ML-r2SCAN gives the (105) surface of La2Co2O3S2 (I4/mmm) an ionization energy of 4.1 eV.
ML-r²SCAN+rVV10 gives the (100) surface of Zn2Ta2O7 (C2/m) an ionization energy of 7.3 eV.
ML-r²SCAN+U gives the (10-1) surface of BaYFe4O7 (C2) an ionization energy of 4.0 eV.
ML-r2SCAN gives the (010) surface of Ca2GeY2O4(BO3)2 (P21/c) an ionization energy of 5.9 eV.
ML-r²SCAN+rVV10 gives the (11-20) surface of HgInPS (R3m) an ionization energy of 5.6 eV.
ML-r²SCAN+rVV10 predicts that the (101) surface of ordered Mg0.6Hg0.4S (I-4m2) has an ionization energy of 6.2 eV.
ML-r²SCAN+rVV10 predicts that the (001) surface of Cs2HgGeS4 (Fddd) has an ionization energy of 4.9 eV.
ML-r²SCAN+rVV10 gives the (0001) surface of MgAl2Te4I8 (P-3m1) an ionization energy of 5.8 eV.
ML-r2SCAN predicts that the (100) surface of Cu2Zn2SiS2Br2 (I-4m2) has an ionization energy of 5.2 eV.
ML-r2SCAN predicts that the (100) surface of SrPb2Hf2S7 (Cmc2_1) has an ionization energy of 5.4 eV.
ML-r2SCAN predicts that the (10-10) surface of GaAs (P6_3mc) has an ionization energy of 5.1 eV.
ML-r²SCAN+rVV10 gives the (11-20) surface of CoGaS3 (R3m) an ionization energy of 5.8 eV.
ML-r²SCAN+rVV10 gives the (110) surface of In12Ga11Si2P23 (Cm) an ionization energy of 5.1 eV.
ML-r2SCAN predicts that the (010) surface of Na4ZnSi2S7 (Cc) has an ionization energy of 5.1 eV.
ML-r2SCAN gives the (01-1) surface of Li3Al(BO3)2 (P-1) an ionization energy of 6.0 eV.
ML-r²SCAN+rVV10 gives the (20-1) surface of In2S5 (C2/m) an ionization energy of 5.9 eV.